Surrogate-model predictions

compound & symmetry & case & method & remark & depth of the +1/0 level below the CBM [eV] \\
\hline
HfO2 & Pca21 & Na at a Hf site next to substitutional Na on the Hf sublattice & ML-predicted HSE06 & shallow levels aren't counted & 5.48 \\